CaMg3PbF8 (space group #8)
functional: ML-r2SCAN+rVV10
mean electron mass: 1.1 electron masses

Sb2(TeO6)(SO4)2 (space group R-3)
functional: ML-DFT (r2SCAN)
mean electron mass: 0.7 electron masses

MgH26C32BrN3 (space group #82)
functional: ML-r2SCAN+rVV10
mean electron mass: 6 electron masses

C11H14P2O2 (space group #15)
functional: ML-r2SCAN+rVV10
mean electron mass: 5 electron masses

Fr2TlGaCl6 (space group #225)
functional: ML-r2SCAN+rVV10
mean electron mass: 0.4 electron masses

FrGaP2S7 (space group #5)
functional: ML-r2SCAN+rVV10
mean electron mass: 1.2 electron masses

Ho3AlO6 (space group #36)
functional: ML-DFT (r2SCAN)
mean electron mass: 0.6 electron masses

Rb2MgSe2 (space group #72)
functional: ML-r2SCAN+rVV10
mean electron mass: 0.27 electron masses

Ag2GeS3 (space group Cmc21)
functional: ML-DFT (r2SCAN)
mean electron mass: 0.18 electron masses

CsYb2F7 (space group #35)
functional: ML-DFT (r2SCAN)
mean electron mass: 41 electron masses

ordered Cs0.5K0.5YS2 (space group #187)
functional: ML-r2SCAN+rVV10
mean electron mass: 0.6 electron masses

ScAsTe3 (space group #11)
functional: ML-DFT (r2SCAN)
mean electron mass: 0.5 electron masses

BaHg2F8 (space group #97)
functional: ML-DFT (r2SCAN)
mean electron mass: 18 electron masses

Ca(OH)I (space group #62)
functional: ML-r2SCAN, without spin-orbit coupling, over all directions
mean electron mass: 0.4 electron masses

Mg4TeSe2S (space group P-4m2)
functional: ML-DFT (r2SCAN)
mean electron mass: 0.25 electron masses

MgNp3CuC2O15 (space group P21/c)
functional: ML-DFT (r2SCAN)
mean electron mass: 12 electron masses

KLiZrSe3 (space group #63)
functional: ML-DFT (r2SCAN)
mean electron mass: 0.6 electron masses

Mn18H22F4O4 (space group #195)
functional: ML-r2SCAN+rVV10
mean electron mass: 1.6 electron masses

RaFePoO6 (space group P-1)
functional: ML-DFT (r2SCAN)
mean electron mass: 1.6 electron masses

LaCe2CuN4 (space group #15)
functional: ML-DFT (r2SCAN)
mean electron mass: 12 electron masses

MnFeAl2Rh4O12 (space group #187)
functional: ML-r2SCAN+U
mean electron mass: 10 electron masses

GaMnO(NO4) (space group #15)
functional: ML-r2SCAN+U
mean electron mass: 4 electron masses

Ac8Si3As2P10 (space group #221)
functional: ML-DFT (r2SCAN)
mean electron mass: 0.4 electron masses

AlFe7Ge4Cl32 (space group #9)
functional: ML-r2SCAN+rVV10
mean electron mass: 28 electron masses